A fitted model's guesses for known or invented materials (not first-principles results)

When a-Ge29Sb13Te30Se28 (at.%) is calculated with an ML model of a learned potential, the ρ is 5.11 g/cm³.
When PtAl2 in contact with 4H-SiC(0001) is calculated with ML-r²SCAN with HSE06 band edges (remark: this method failed a lab check), the n-type Schottky barrier is 1.58 eV.
When a-ZnO–GeO2–Ta2O5–SnO2 (43.1 mol% ZnO, 26.5 mol% GeO2, 10.5 mol% Ta2O5, 19.9 mol% SnO2) is calculated with ML-r²SCAN+rVV10 (remark: a learned potential made the glass), the Young's modulus (Y) is 94 GPa.
We ran ML-r²SCAN+rVV10 with HSE06 band edges on Pt(111)/diamond-structured C(111) and found that its n-type Schottky barrier is 3.94 eV.